Neural-network predictions for materials that may not exist.

- 4H-SiC/a-Tm0.9Ga0.1O1.5 interface: ML-r²SCAN with hybrid band edges (remark: a learned potential made the glass; this method failed a lab check; 4f levels left out) electron injection barrier -0.05 eV
- Si3Ge/a-AlLaO3 interface: ML-r²SCAN with hybrid band edges (remark: a learned potential made the glass; this method failed a lab check) electron injection barrier 2.21 eV
- InAlAs2/a-Si0.6Al0.4O1.8 interface: ML-r²SCAN with hybrid band edges (remark: a learned potential made the glass; this method failed a lab check) electron injection barrier 3.05 eV
- monolayer WS2/a-LaO1.29N0.14 interface: ML-r²SCAN with hybrid band edges (remark: a learned potential made the glass; this method failed a lab check) electron injection barrier 2.83 eV
- amorphous Ti0.8Er0.2O1.9 on monolayer WS2: ML-r²SCAN with hybrid band edges (remark: a learned potential made the glass; this method failed a lab check; 4f levels left out) electron injection barrier 0.42 eV
- amorphous Hf1O1.71P0.19 on monolayer MoSe2: ML-r²SCAN with hybrid band edges (remark: a learned potential made the glass; this method failed a lab check) electron injection barrier 1.94 eV
- monolayer WSe2/a-Al0.6Si0.4O1.7 interface: ML-r²SCAN with hybrid band edges (remark: a learned potential made the glass; this method failed a lab check) electron injection barrier 1.60 eV
- GaN/a-Sn0.7Sm0.3O1.13N0.48 interface: ML-r²SCAN with hybrid band edges (remark: a learned potential made the glass; this method failed a lab check; 4f levels left out) electron injection barrier -0.64 eV
- 4H-SiC/a-Al0.8Ho0.2O1.5 interface: ML-r²SCAN with hybrid band edges (remark: a learned potential made the glass; this method failed a lab check; 4f levels left out) electron injection barrier 0.90 eV
- 4H-SiC/a-Zr0.9Ge0.1O2 interface: ML-r²SCAN with hybrid band edges (remark: a learned potential made the glass; this method failed a lab check) electron injection barrier 0.44 eV
- InAlAs2/a-Ga2Hf2O7 interface: ML-r²SCAN with hybrid band edges (remark: a learned potential made the glass; this method failed a lab check) electron injection barrier 0.98 eV
- GaN/a-Nb0.9Dy0.1O2.4 interface: ML-r²SCAN with hybrid band edges (remark: a learned potential made the glass; this method failed a lab check; 4f levels left out) electron injection barrier 0.85 eV
- GaN/a-Si0.8Ta0.2O1.53N0.38 interface: ML-r²SCAN with hybrid band edges (remark: a learned potential made the glass; this method failed a lab check) electron injection barrier 2.41 eV
- GaN/a-Gd0.9Ga0.1O1.5 interface: ML-r²SCAN with hybrid band edges (remark: a learned potential made the glass; this method failed a lab check) electron injection barrier 1.28 eV
- InGaSb2/a-Sc0.6Ta0.4O1.9 interface: ML-r²SCAN with hybrid band edges (remark: a learned potential made the glass; this method failed a lab check) electron injection barrier 2.57 eV
- GaN/a-Al0.6Nb0.4O1.9 interface: ML-r²SCAN with hybrid band edges (remark: a learned potential made the glass; this method failed a lab check) electron injection barrier 1.50 eV
- Ga2AsSb/a-Dy2O3 interface: ML-r²SCAN with hybrid band edges (remark: a learned potential made the glass; this method failed a lab check; 4f levels left out) electron injection barrier 2.11 eV
- amorphous Hf2Ta2O9 on monolayer MoS2: ML-r²SCAN with hybrid band edges (remark: a learned potential made the glass; this method failed a lab check) electron injection barrier 1.59 eV
- 4H-SiC/a-Zr0.8Sn0.2O2 interface: ML-r²SCAN with hybrid band edges (remark: a learned potential made the glass; this method failed a lab check) electron injection barrier -0.04 eV
- GaN/a-Hf0.6Nd0.4O1.8 interface: ML-r²SCAN with hybrid band edges (remark: a learned potential made the glass; this method failed a lab check; 4f levels left out) electron injection barrier 1.76 eV
- amorphous Hf0.8W0.2O1.71N0.19 on monolayer WS2: ML-r²SCAN with hybrid band edges (remark: a learned potential made the glass; this method failed a lab check) electron injection barrier 1.12 eV
- amorphous Tb0.8Zr0.2O1.6 on GaN: ML-r²SCAN with hybrid band edges (remark: a learned potential made the glass; this method failed a lab check; 4f levels left out) electron injection barrier 1.42 eV
- InGaP2/a-Nd2O3 interface: ML-r²SCAN with hybrid band edges (remark: a learned potential made the glass; this method failed a lab check; 4f levels left out) electron injection barrier 1.53 eV
- amorphous Zr0.8Si0.2O1.2 on GaN: ML-r²SCAN with hybrid band edges (remark: a learned potential made the glass; this method failed a lab check) electron injection barrier 1.41 eV
- InGaAs2/a-Y0.6La0.4O1.5 interface: ML-r²SCAN with hybrid band edges (remark: a learned potential made the glass; this method failed a lab check) electron injection barrier 2.64 eV
- InAs/a-SiO1.45N0.36 interface: ML-r²SCAN with hybrid band edges (remark: a learned potential made the glass; this method failed a lab check) electron injection barrier 4.69 eV
- Ge/a-Tm2O3 interface: ML-r²SCAN with hybrid band edges (remark: a learned potential made the glass; this method failed a lab check; 4f levels left out) electron injection barrier 2.61 eV
- GaN/a-Zr0.8Ho0.2O1.63N0.18 interface: ML-r²SCAN with hybrid band edges (remark: a learned potential made the glass; this method failed a lab check; 4f levels left out) electron injection barrier 1.14 eV
- amorphous Lu0.9Hf0.1O1.13N0.28 on 4H-SiC: ML-r²SCAN with hybrid band edges (remark: a learned potential made the glass; this method failed a lab check) electron injection barrier -0.12 eV
- SiGe3/a-AlO1.09N0.27 interface: ML-r²SCAN with hybrid band edges (remark: a learned potential made the glass; this method failed a lab check) electron injection barrier 2.06 eV
- amorphous Hf0.6Zr0.4O2 on GaN: ML-r²SCAN with hybrid band edges (remark: a learned potential made the glass; this method failed a lab check) electron injection barrier 1.61 eV
- amorphous Be0.6Zr0.4O1.4 on monolayer WS2: ML-r²SCAN with hybrid band edges (remark: a learned potential made the glass; this method failed a lab check) electron injection barrier 2.18 eV